# Values estimated by a neural network for possibly hypothetical materials (not calculations)

* monoclinic TiAlFe2F12 [P21/m]: ML-DFT-HSE06 ε∞ 2.35
* trigonal LiY6Al3Se14 [P3]: ML-DFT-r2SCAN ε∞ 6.84
* rhombohedral Mn2Ti3O8 [R-3c]: ML-HSE06, on the structure from r2SCAN+U ε∞ 4.97
* rhombohedral Zn4MoO7 [R3]: ML-DFT-HSE06 ε∞ 4.07
* monoclinic In24RhSi23O72 [C2]: ML-DFT-r2SCAN ε∞ 3.78
* orthorhombic ZnAl4O7 [Pmna]: ML-DFT-HSE06 ε∞ 2.55
* rhombohedral Ba2ZrGe2O8 [R32]: ML-DFT-r2SCAN ε∞ 3.37
* monoclinic CdZn2Te3 [Cc]: ML-DFT-HSE06 ε∞ 7.30
* monoclinic Be35PdO36 [Cm]: ML-DFT-r2SCAN ε∞ 3.21
* monoclinic TlBTe3 [P21/c]: ML-DFT-r2SCAN ε∞ 10.6
* orthorhombic BaHgSnS4 [Ama2]: ML-r2SCAN and r2SCAN+rVV10 ε∞ 5.37
* orthorhombic RbVN2 [Cmce]: ML-DFT-r2SCAN electronic part of the relative permittivity at the r²SCAN level 6.19
* Si(CN2)2 [Pn-3m]: ML-DFT-HSE06 ε∞ 2.50
* BaMgVF6 [C2]: ML-r2SCAN+U+rVV10 and HSE06 ε∞ 2.07
* trigonal K2BaGe4B14N14 [P3]: ML-DFT-HSE06 ε∞ 4.71
* trigonal KNaRuF6 [P-31c]: ML-DFT-r2SCAN ε∞ 2.20
* tetragonal Cs2P2Se6 [P42/nmc]: ML-DFT-HSE06 ε∞ 4.40
* K4Nb2O7 [C2/m]: ML-DFT-r2SCAN electronic part of the relative permittivity at the r²SCAN level 2.75
* rhombohedral K2ScBiSe4 [R-3m]: ML-DFT-r2SCAN electronic part of the relative permittivity at the r²SCAN level 7.00
* TlCr3S5 [C2/m]: ML-DFT-r2SCAN electronic part of the relative permittivity at the r²SCAN level 9.5
* trigonal Ba3Sc2WO9 [P-3m1]: ML-DFT-r2SCAN ε∞ 4.57
* trigonal Na2ReF6 [P-3m1]: ML-r2SCAN and HSE06 ε∞ 2.17
* hexagonal BeO [P63mc]: ML-DFT-r2SCAN electronic part of the relative permittivity at the r²SCAN level 2.96
* hexagonal K2TiF6 [P63mc]: ML-DFT-HSE06 ε∞ 2.11